compound, space group, system, theory, remark, result
LuVBi2, P31m, -, ML-r²SCAN+rVV10, -, predicted energy gap 0.0 eV
Na2TlMnH6, Fm-3m, -, ML-r2SCAN, -, electron effective mass 0.7 mₑ
Ba3V2O8, R-3m, -, ML-r²SCANh, -, static dielectric constant 19
MoO3(100) (molybdite type)–Ru(0001) interface, -, -, ML-r²SCAN+rVV10 with HSE06 band edges, -, ΦBn 0.4 eV
"a-SiLaON (19.8 at.% Si, 18.3 at.% La, 51.3 at.% O and 10.5 at.% N)", -, -, ML-r2SCAN, a learned potential made the glass, zero-frequency dielectric constant 15
"a-Se-S (28 at.% S, balance Se)", -, -, ML-HSE06, a learned potential made the glass, predicted electronic band gap ignoring tail states 2.5 eV
dicobalt nitride, Pnma, (101) surface, ML-r2SCAN, -, WF 4.6 eV
ZrO2 with an InPt metal gate, -, -, ML-r2SCAN, a learned potential made the glass; this method failed a lab check, gate electrode EWF 4.2 eV